compound, symmetry, case, functional, remark, result
LuAlGe3O6, R-3c, absolute temperature 300 K, ML-r2SCAN meta-GGA, -, kL (no isotope scattering) 7.7 W m-1 K-1
P21/m ZrTe3(001) on R-3 CaSnO3(0001), -, -, ML-r2SCAN+rVV10, this method failed a lab check, work of separation 0.34 J/m2
CsP4F13, I-4, -, ML-r2SCAN meta-GGA, -, high-frequency dielectric constant ε∞ 2.06
PdH contact on InAlAs2(001), -, -, ML-r2SCAN with HSE06 band edges, this method failed a lab check, ΦBn 0.59 eV
PbSi26C27, F-43m, (110) surface, ML-r2SCAN meta-GGA, -, ionization potential (IP) 5.51 eV
amorphous Tm2O3 on SiGe3, -, -, ML-r2SCAN with hybrid band edges, a learned potential made the glass; this method failed a lab check; 4f levels left out, conduction band step from SiGe3 to Tm2O3 2.32 eV
LaY2In3O9, R-3m, -, ML-TASK, -, predicted bandgap energy 3.64 eV
Ba2AcZr3AsO8 (100), P4mm, -, ML-r2SCAN meta-GGA, -, E_surf 1.06 J/m2
SrBeGeSe4, Ama2, -, ML-r2SCAN+rVV10, -, hole eff. mass 0.83 m_e
Y3Cr9Cu2Se6O4, Pc, -, ML-r2SCAN meta-GGA, -, unscreened plasma frequency 1.11 eV
"crystalline Nb3WC4 on top of ZrO2, interfacial oxygen 2 nm⁻²", -, -, ML-r2SCAN meta-GGA, a learned potential made the glass; this method failed a lab check, EWF 4.69 eV
Au3Hf on top of Al2O3, -, -, ML-r2SCAN meta-GGA, a learned potential made the glass, work of separation W_sep without relaxation 1.45 J/m2